# A fitted model's guesses for known or invented materials (not simulated directly)

## nickel monoaluminide (110) in contact with tin dioxide (100)
ML-r²SCAN+rVV10 with HSE06 band edges results
φ_Bn: -0.5 eV

## Ca2OS (110) surface (I-42d), from the bulk band edges
ML-r2SCAN results
valence band maximum below the vacuum level: 4.7 eV

## cubic HoRh(110) deposited on cubic Ti3InN(100)
ML-r²SCAN+rVV10 results
remark: this method failed a lab check
work per unit area to separate the interface into two free surfaces: 2.8 J m⁻²

## ZrPt2In2 (Pmmn), (113) surface
ML-r2SCAN results
work function φ: 4.3 eV

## Mo3Si on SiGe(001)
ML-r2SCAN results
interface energy E_int: 1.5 J m⁻²

## PmAlO2 (01-12) surface (R-3m)
an ML model of the study of adsorption in HSE06+D4 (starting from r²SCAN's structures) results
adsorption energy E_ads of CO calculated using HSE06 with the D4 dispersion correction: -1.4 eV

## melt-quenched amorphous Zr0.5Ta0.5Ox
ML-r²SCAN+rVV10 results
remark: a learned potential made the glass
energy of formation: -3.3 eV atom⁻¹

## melt-quenched amorphous silicon germanium hafnium oxynitride (Si0.74Ge0.17Hf0.09O1.505N0.33)
ML-r²SCAN+rVV10 results
remark: a learned potential made the glass
energy of formation: -2.4 eV atom⁻¹

## MgSe2O5 (magnesium diselenite) (Pbcn), substitutional Cl impurity at the O site (Cl_O)
ML-r²SCAN with HSE06 band edges results
remark: further charges may be stable
charge-state transition level (0/+1) referenced to the VBM: 2.3 eV

## amorphous SiO2/HfO2 with an oxide layer of 75% Pm and 25% Mg
ML-r2SCAN results
remark: a learned potential made the glass; this method failed a lab check; the HfO2 is largely crystalline
change in threshold voltage: -0.52 V

## monolayer HfSe2 on NiSi2(110)
ML-r²SCAN+rVV10 results
unrelaxed work of separation W_sep: 0.4 J m⁻²

## Be10Si3O16 (Pmn21)
ML-r2SCAN results
electronic contribution to the dielectric constant from r2SCAN: 2.8

## lanthanum scandate/LaAlxY1−xO3 (x = 0.5) interface (substrate: Ba0.5Sr0.5ZrO3(001))
an ML model of a dielectric-dependent hybrid + spin-orbit coupling results
remark: this method failed a lab check
E_v(first layer) - E_v(second layer): 0.0 eV

## Ba2MgAl3Sn4 (P-4m2)
ML-r2SCAN results
bulk modulus K: 46 GPa

## amorphous Co81Ge11Zr8
ML-r2SCAN results
remark: a learned potential made the glass
energy of formation: 0.0 eV atom⁻¹

## SrPd3Tl2 (P6mm)
ML-r2SCAN results
predicted band gap: 0.0 eV